GaP/In0.4375Al0.25Ga0.3125P heterojunction, strained to Al0.8125Ga0.1875As (001) | ML-HSE06 with spin–orbit coupling | estimated bandgap of GaP 1.51 eV
SrCu2GeS4 (P3221), F on S's site | ML-r2SCAN with HSE06 band edges (remark: further charges may be stable) | (0/1-) thermodynamic transition level below the conduction band edge 1.25 eV
La2Mg4ZnInCu2 (Cmm2) | ML-DFT-r2SCAN | ν 0.313
Bi4Si3O12 (P21) | ML-DFT-r2SCAN | max. polar LO freq. 1080 1/cm
Ba2Ca5AuN3 (Ima2) | ML-r2SCAN+rVV10 | imaginary relative permittivity (2nk) at 633 nm 4.6
Nb4In2Ga3Pd3Au6 (Imma) | ML-DFT-r2SCAN | R at λ = 450 nm 50.9 %
Hf2LaCa2As4 (C2/m) | ML-r2SCAN+rVV10 | interband imaginary permittivity ε″ at 1.5 eV 7.5
Fr2Hg3Ge2S8 (P-1) | ML-r2SCAN+rVV10 | estimated minimum direct energy gap 2.32 eV